Estimates, from a fitted model

Columns: ML-estimated enthalpy of formation [eV/atom]; ML-estimated characteristic Debye temperature [kelvins]; ML-estimated volume per atom [Å³]; ML-estimated bulk modulus K [GPa]; ML-estimated elastic modulus [GPa]
Ga8Te9: -0.53 180 30.4 30 37.5
InSn2 [No. 33]: -0.04 150 26.8 45 37.8
C2Cu2: 0.48 400 11.73 100 132
Cl6In2KNd [No. 225]: -1.9 150 30.2 18 20.5
Mn0.1Fe0.9N0.91: -0.22 500 9.94 190 182
C6H4Te4: 0.40 170 17.70 11 15.6
KHfO3: -3.0 480 13.96 150 209
Rb2RuO4 (rubidium ruthenate): -1.5 200 19.83 26 29.2
Ba2In2SiTe3Se4: -1.1 170 32.6 29 38.8
AsH3O4: -1.2 320 10.58 24 34.9
O6STi2: -2.6 450 12.42 59 97
Br2H4O2Sr: -1.5 240 15.21 26 32.6
Rb2MnBi2Se5: -0.78 170 30.6 29 39.5
BaF6Sn2: -3.0 210 17.96 24 37.2
CLu: -0.58 390 14.94 140 213
K2RbNdBr6: -2.1 130 38.1 13 16.9